Sr2Pd3ZnSb4 (P-4m2), Pd migration by the interstitial mechanism, path: the easiest by ML-r2SCAN on a learned potential's paths => migration energy ΔEm 0.5 eV